Values estimated by a neural network for materials that may not exist.

ML-r²SCAN run on crystalline Ti3InN4 gate electrode on amorphous HfO2 (remark: a learned potential made the glass; this method failed a lab check) finished: effective work function = 3.78 eV
ML-r2SCAN+rVV10 run on monoclinic Au2As4O13 (space group #13) finished: bulk modulus = 56 GPa
ML-r²SCAN run on tetragonal LaNi2Ge2(001) (space group #139) finished: work function = 2.24 eV
ML-r2SCAN+rVV10 run on R-3m Sb(0001) on R-3m BaTiF6(11-20) (remark: this method failed a lab check) finished: work of separation = 0.17 J/m²
ML-r²SCAN run on orthorhombic La3Ga5Al6 (space group #59) finished: formation energy = -0.53 eV per atom
an ML model of a dielectric-dependent hybrid + spin-orbit coupling run on interface of β-(InxGa1−x)2O3 (x = 0.125) with β-(AlxGa1−x)2O3 (x = 0.75) grown on β-In0.25Ga1.75O3(001) (remark: this method failed a lab check) finished: hole barrier from the first layer into the second = 0.25 eV
ML-r²SCAN run on La2Sc4Cu11Ni7 (space group Pmm2) finished: plasma frequency = 3.24 eV
ML-r²SCAN run on indium in aluminum at 400 K finished: free energy of segregation to grain boundaries = -0.52 eV
ML-r2SCAN+rVV10 run on YB12(110) (Fm-3m) on a Gd2O3(110) (Ia-3) substrate (remark: this method failed a lab check) finished: work of separation = 2.34 J/m²
ML-DD-RSH-CAM run on monoclinic Be2Ge2As3P (space group #5), aluminum atom occupying an arsenic lattice site (remark: further charges may be stable) finished: transition level above valence band (0/-1) = 0.50 eV
ML-HSE run on monoclinic RbLaTiS4 (space group #11) finished: predicted band gap = 3.08 eV
ML-HSE run on monoclinic Ba2CaAl2P4 (space group #12), hafnium atom occupying an aluminum lattice site (remark: further charges may be stable) finished: transition level above valence band (+1/0) = 0.97 eV